Machine-learning estimates, not calculations

crystal, space group, system, method, result
BN, F-43m, Ge on B's site next to interstitial Be, ML-estimated DFT-HSE06, binding energy (positive if they attract) (Fermi level at the valence band's top) -1.37 eV
tetragonal TiSrO3, -, nitrogen-on-oxygen substitution neighboring a boron-on-strontium substitution (N(O)–B(Sr)), estimated DFT-HSE06, binding energy (positive if they attract) (B_Sr(+1) + N_O(+7) → B_Sr–N_O(+8)) 1.47 eV
monoclinic ZrO2, -, scandium-on-zirconium substitution neighboring a lithium-on-zirconium substitution (Sc(Zr)–Li(Zr)), ML-DFT-HSE06, binding energy (positive if they attract) (Li_Zr(-1) + Sc_Zr(-1) → Li_Zr–Sc_Zr(-2)) 0.16 eV
diamond cubic Si, Fd-3m, Mg on Si's site next to interstitial Na, ML-DFT-HSE06, binding energy (positive if they attract) (between neutral defects) 1.54 eV
wurtzite AlN, -, sulfur-on-nitrogen substitution neighboring a manganese-on-aluminum substitution (S(N)–Mn(Al)), estimated DFT-HSE06, binding energy (positive if they attract) (Fermi level at mid-gap) 1.03 eV
alpha-quartz SiO2, "P3_221, no. 154", hydrogen interstitial defect neighboring a beryllium-on-silicon substitution (H(i)–Be(Si)), ML-predicted DFT-HSE06, binding energy (positive if they attract) (Be_Si(0) + H_i(+1) → Be_Si–H_i(+1)) 1.31 eV
HfZrO4, Pc, "Ca on Hf's site next to Sr on Hf's site, an ordered alloy", ML-estimated DFT-HSE06, binding energy (positive if they attract) (Fermi level at the host's own trapped hole's level) 0.57 eV
beta-Si3N4, -, calcium-on-silicon substitution neighboring a carbon-on-silicon substitution (Ca(Si)–C(Si)), ML-DFT-HSE06, binding energy (positive if they attract) (C_Si(0) + Ca_Si(-1) → C_Si–Ca_Si(-1)) 1.52 eV